Estimates only: a machine-learned model predicted what each named method would give, and no value below is a calculation or measurement. Some random noise has been added.

Next is interstitial Cu as a nearest neighbour of an extra vanadium atom between lattice sites in zircon, ZrSiO4 (remark: all defects neutral), where ML-HSE06 puts the defect-pair binding energy at -0.2 eV.
For reference, the ML-HSE06 pair binding strength (energy by which the neutral pair lies below its separate neutral constituents) for the Co-on-B substitution with substitutional Se on the As site as its nearest neighbour in zinc-blende BAs is 1.26 eV.
For Mn at a site normally held by Sr as a nearest neighbour of the O monovacancy in SrTiO3, ML-HSE06 gives the pair binding strength (energy by which the neutral pair lies below its separate neutral constituents) as about 0.64 eV.
Turning to Hf at an interstitial site and the Fe-on-W substitution in adjacent positions in the WS2 (P63/mmc) lattice, the ML-HSE06 binding energy (separated minus paired, all defects neutral) amounts to 2.0 eV.
The pair dissociation energy (energy needed to split the neutral pair into isolated neutral defects) for Bi on the Si sublattice with interstitial Na as its nearest neighbour in β-Si3N4, according to ML-HSE06, is about 0.74 eV.
For a single Ge atom replacing Zn immediately neighbouring the vanadium interstitial in wurtzite ZnO, the binding energy (energy released when two neutral defects form a neutral pair) expected from ML-HSE06 is 0.5 eV.
The ML-HSE06 value of the binding energy (separated minus paired, all defects neutral) for interstitial Mn and an interstitial Sc atom side by side in zinc-blende CdTe is 1.7 eV.
The predicted association energy (energy released on pairing, with all species neutral) for rutile TiO2 containing one H atom in place of a host O atom and the N-on-O substitution as nearest neighbours, using ML-HSE06, is 0.0 eV.
